Estimated by a model fitted to DFT

Calculations on Ag_Y–Zr_Y in cubic Y2O3 (Ia-3) with surrogate hybrid DFT (HSE06) yield a pairing energy (positive means attraction) for Ag_Y[−] + Zr_Y[+] -> (Ag_Y–Zr_Y)[0] of 0.49 eV.

With ML-hybrid DFT (HSE06), we obtain for F on O's site next to Sc on Sn's site in rutile SnO2 (P42/mnm) a pairing energy (positive means attraction) for p-type limit, E_F = E_v of 0.27 eV.

With ML-hybrid DFT (HSE06), we obtain for Mn_Ga–Nb_Ga in alpha-GaN a pairing energy (positive means attraction) for E_F = E_v + E_g/2 of 1.23 eV.

Calculations on Ga_P–F_i in zinc-blende InP with ML-estimated hybrid DFT (HSE06) yield a pairing energy (positive means attraction) for Ga_P[−] + F_i[−] -> (Ga_P–F_i)[2−] of 0.01 eV.

Calculations on Au_Ge–B_Ge in diamond-cubic Ge (Fd-3m) with surrogate hybrid DFT (HSE06) yield a pairing energy (positive means attraction) for neutral defects of 0.04 eV.

With ML-estimated hybrid DFT (HSE06), we obtain for Si_Ga–Ni_i in monoclinic Ga2O3 a pairing energy (positive means attraction) for Si_Ga[+] + Ni_i[+] -> (Si_Ga–Ni_i)[2+] of -0.49 eV.

With surrogate hybrid DFT (HSE06), we obtain for Cd_Ga–H_i in zinc-blende GaSb a pairing energy (positive means attraction) for Cd_Ga[−] + H_i[+] -> (Cd_Ga–H_i)[0] of 0.52 eV.

With ML-predicted hybrid DFT (HSE06), we obtain for Cl on O's site next to Cu on Zr's site in monoclinic ZrO2 (P21/c) a pairing energy (positive means attraction) for neutral defects of 5.71 eV.

With ML-estimated hybrid DFT (HSE06), we obtain for Te_N–O_i in beta-Si3N4 a pairing energy (positive means attraction) for p-type limit, E_F = E_v of 1.77 eV.

With estimated hybrid DFT (HSE06), we obtain for B_Al–Ta_Al in alpha-Al2O3 a pairing energy (positive means attraction) for B_Al[2−] + Ta_Al[0] -> (B_Al–Ta_Al)[2−] of 1.93 eV.

Calculations on N_O–Te_O in quartz (SiO2) (P3221) with ML-predicted hybrid DFT (HSE06) yield a pairing energy (positive means attraction) for p-type limit, E_F = E_v of 1.41 eV.

With ML-estimated hybrid DFT (HSE06), we obtain for Ag on Hf's site next to Ca on Hf's site in monoclinic HfO2 (P21/c) a pairing energy (positive means attraction) for Ag_Hf[0] + Ca_Hf[0] -> (Ag_Hf–Ca_Hf)[0] of 0.95 eV.

With ML-hybrid DFT (HSE06), we obtain for Pt on Si's site next to a vacancy of C in 4H-SiC (P63mc) a pairing energy (positive means attraction) for n-type limit, E_F = E_c of 2.42 eV.

With estimated hybrid DFT (HSE06), we obtain for Be_i–Cu_i in HfZrO4 (Pc) (compositionally ordered alloy) a pairing energy (positive means attraction) for Be_i[0] + Cu_i[−] -> (Be_i–Cu_i)[−] of 0.67 eV.

With ML-predicted hybrid DFT (HSE06), we obtain for As_N–Sn_B in zinc-blende BN a pairing energy (positive means attraction) for neutral defects of -0.07 eV.

Calculations on B_Si–Te_N in sinoite (Si2N2O) with estimated hybrid DFT (HSE06) yield a pairing energy (positive means attraction) for B_Si[−] + Te_N[−] -> (B_Si–Te_N)[2−] of 0.14 eV.

With ML-estimated hybrid DFT (HSE06), we obtain for Cd_In–Si_In in bixbyite In2O3 (Ia-3) a pairing energy (positive means attraction) for Cd_In[−] + Si_In[+] -> (Cd_In–Si_In)[0] of 0.61 eV.

With estimated hybrid DFT (HSE06), we obtain for Ag on Ga's site next to Sc on Zn's site in InGaZnO4 (P2/m) (an ordered alloy) a pairing energy (positive means attraction) for Ag_Ga[2−] + Sc_Zn[+] -> (Ag_Ga–Sc_Zn)[−] of 0.82 eV.

Calculations on Ag on Zn's site next to interstitial Cr in wurtzite ZnO (P63mc) with estimated hybrid DFT (HSE06) yield a pairing energy (positive means attraction) for neutral defects of 2.34 eV.

Calculations on Al_Ge–N_i in zinc-blende SiGe (compositionally ordered alloy) with estimated hybrid DFT (HSE06) yield a pairing energy (positive means attraction) for n-type limit, E_F = E_c of -0.05 eV.

Calculations on La_Sc–Cu_i in cubic Sc2O3 with ML-estimated hybrid DFT (HSE06) yield a pairing energy (positive means attraction) for La_Sc[0] + Cu_i[2+] -> (La_Sc–Cu_i)[2+] of 0.11 eV.

Calculations on Fe_La–O_La in rhombohedral LaAlO3 with ML-hybrid DFT (HSE06) yield a pairing energy (positive means attraction) for Fe_La[0] + O_La[2+] -> (Fe_La–O_La)[2+] of 0.63 eV.

Calculations on a substitutional zirconium impurity at the lanthanum site adjacent to vanadium at an interstitial site in A-La2O3 with ML-hybrid DFT (HSE06) yield a pairing energy (positive means attraction) for Zr_La[+] + vanadium_i[+] -> (Zr_La–vanadium_i)[2+] of 0.51 eV.

Calculations on Sc_Mo–Se_S in 2H-MoS2 with ML-estimated hybrid DFT (HSE06) yield a pairing energy (positive means attraction) for Sc_Mo[−] + Se_S[0] -> (Sc_Mo–Se_S)[−] of 0.02 eV.